{"compound": "hexagonal Sc3ZrC2S2", "space_group": "No. 183", "method": "ML-r2SCAN", "G [GPa]": 106}
{"compound": "cubic TiRh4In intermetallic", "space_group": "No. 216", "method": "ML-r2SCAN", "G [GPa]": 82}
{"compound": "rhombohedral ZnB2Se4", "space_group": "No. 166", "method": "ML-r2SCAN+rVV10", "conduction-band effective mass [m_e]": 0.37}
{"compound": "SrHfO3/YLuO3 interface on Ba0.5Pb0.5Hf0.5Ti0.5O3(001)", "method": "an ML model of a dielectric-dependent hybrid + SOC", "remark": "this method failed a lab check", "barrier height for holes going from SrHfO3 to YLuO3 [eV]": -0.93}
{"compound": "rhombohedral Sr3Zn4Ge2IrO13", "space_group": "No. 148", "method": "ML-r2SCAN", "high-frequency dielectric constant ε_∞": 4.34}
{"compound": "tetragonal zinc beryllium sulfide (ZnBeS2)", "space_group": "No. 115", "method": "ML-r2SCAN", "G [GPa]": 48.7}
{"compound": "tetragonal ThSiS4", "space_group": "No. 142", "method": "ML-r2SCAN", "G [GPa]": 27.2}
{"compound": "Si0.96875Sn0.03125/Si0.71875Ge0.28125 on Si0.75Ge0.25(001)", "method": "ML-HSE06 + SOC", "remark": "this method failed a lab check", "barrier height for electrons going from Si0.96875Sn0.03125 to Si0.71875Ge0.28125 [eV]": 0.15}
{"compound": "trigonal plutonium niobium tin selenide (Pu4Nb2SnSe5)", "space_group": "No. 156", "method": "ML-r2SCAN+rVV10, quasi-harmonic to first order", "mean linear thermal expansion coefficient at room temperature from r2SCAN [10⁻⁶/K]": 10.1}
{"compound": "amorphous (Y2O3)0.331(Al2O3)0.322(SiO2)0.215(TiO2)0.132", "method": "ML-r2SCAN", "remark": "a learned potential made the glass", "predicted bandgap energy with band tails included [eV]": 3.59}
{"compound": "CuPd (110) deposited on β-silicon nitride-structured Si3N4 (10−10)", "method": "ML-r2SCAN+rVV10 with HSE06 band edges", "Φ_Bn [eV]": 3.90}
{"compound": "Y (0001) deposited on CaCO3 (10−14)", "method": "ML-r2SCAN+rVV10 with HSE06 band edges", "Φ_Bn [eV]": 1.91}
{"compound": "ScCuSn", "space_group": "Amm2", "system": "(001) surface", "method": "ML-r2SCAN", "γ_surf [J/m^2]": 1.17}
{"compound": "orthorhombic lutetium scandium sulfide (LuScS3)", "space_group": "No. 62", "system": "(121) surface plane", "method": "ML-r2SCAN", "ionisation energy [eV]": 6.26}
{"compound": "tetragonal TiNi4Rh intermetallic", "space_group": "No. 81", "method": "ML-r2SCAN", "E_form [eV atom⁻¹]": -0.30}
{"compound": "ZrSiTe/single-layer GaS contact", "method": "ML-r2SCAN+rVV10", "ideal work of separation (unrelaxed) [J/m^2]": 0.24}
{"compound": "Ru (0001) deposited on B-terminated MgB2 (0001)", "method": "ML-r2SCAN+rVV10", "remark": "this method failed a lab check", "ideal work of separation [J/m^2]": 5.73}
{"compound": "rhombohedral zirconium titanium nitride (Zr4TiN6)", "space_group": "No. 160", "system": "(11-20) surface plane", "method": "ML-RPBE", "ΔE_H (RPBE) [eV]": -0.61}
{"compound": "monoclinic Ba3Na3TcW2O13", "space_group": "No. 4", "method": "ML-r2SCANh", "remark": "without LO-TO splitting", "highest Γ-point phonon frequency [cm-1]": 879}
{"compound": "monoclinic strontium calcium uranium nitride (Sr3CaU2N6)", "space_group": "No. 12", "system": "neutral Vac_N defect, N-rich", "method": "ML-LDA", "defect formation energy [eV]": 3.47}
{"compound": "Sc5Si3 in contact with Si (110)", "method": "ML-r2SCAN", "areal energy density of the interface [J/m^2]": 0.71}
{"compound": "amorphous SiO2/HfO2 interface modified by an oxide layer of 50 at.% B and 50 at.% Ge on a cation basis", "method": "ML-r2SCAN", "remark": "a learned potential made the glass; this method failed a lab check; the HfO2 is largely crystalline", "V_th shift [V]": -0.146}
{"compound": "orthorhombic Tm3B5O12", "space_group": "No. 53", "method": "ML-r2SCAN", "high-frequency dielectric constant ε_∞": 3.42}
{"compound": "Mg26BeO27", "space_group": "Fm-3m", "method": "ML-r2SCAN+rVV10, without spin-orbit coupling, averaged at 300 K, over all directions", "average hole effective mass [m_e]": 4.0}
{"compound": "tetragonal calcium copper gallium germanide (CaCu2GaGe)", "space_group": "No. 129", "method": "ML-r2SCAN", "plasma frequency [eV]": 5.84}
{"compound": "YZr4N4", "space_group": "C2/m", "system": "(201) surface", "method": "ML-r2SCAN", "vacuum work function [eV]": 2.93}
{"compound": "LaGaO3/Pb0.5Sr0.5HfO3 interface on BiScO3(001)", "method": "an ML model of a dielectric-dependent hybrid + SOC", "remark": "this method failed a lab check", "barrier height for electrons going from LaGaO3 to Sr0.5Pb0.5HfO3 [eV]": -0.49}
{"compound": "orthorhombic Ag4Au3Zn4 intermetallic", "space_group": "No. 44", "method": "ML-r2SCAN", "resistivity ρ at 300 K [micro-ohm cm]": 8.0}
{"compound": "tetragonal nickel tin antimonide (Ni7SnSb2)", "space_group": "No. 139", "system": "(118) surface plane", "method": "ML-r2SCAN", "vacuum work function [eV]": 4.58}
{"compound": "CoSi2 in contact with 3C-SiC (110)", "method": "ML-r2SCAN", "areal energy density of the interface [J/m^2]": 2.34}
{"compound": "Rb2YGaCl6", "space_group": "R-3", "method": "ML-r2SCAN+rVV10", "predicted bandgap [eV]": 3.85}
{"compound": "cubic mercury zinc telluride (HgZn7Te8)", "space_group": "No. 216", "system": "Zn and Hg on each other's sites, charge: 0", "method": "ML-r2SCAN+rVV10", "formation energy of a close antisite pair [eV]": -0.09}